Output of a DFT surrogate (not first-principles results).

[ML-r2SCAN] Cu with Tc in solid solution (850 K): free energy of segregation to grain boundaries = -0.29 eV
[ML-r2SCAN] Co with In in solid solution (600 K): free energy of segregation to grain boundaries = -0.68 eV
[ML-r2SCAN] Ta with N in solid solution (650 K): free energy of segregation to grain boundaries = -1.28 eV
[ML-r2SCAN] Al with Mg in solid solution (600 K): free energy of segregation to grain boundaries = -0.32 eV
[ML-r2SCAN] I in Ir at 800 K: free energy of segregation to grain boundaries = -1.76 eV
[ML-r2SCAN] Rh with H in solid solution (550 K): free energy of segregation to grain boundaries = -0.39 eV
[ML-r2SCAN] Ag with I in solid solution (450 K): free energy of segregation to grain boundaries = -0.67 eV
[ML-r2SCAN] O solute in hcp Co at 400 K: free energy of segregation to grain boundaries = -0.91 eV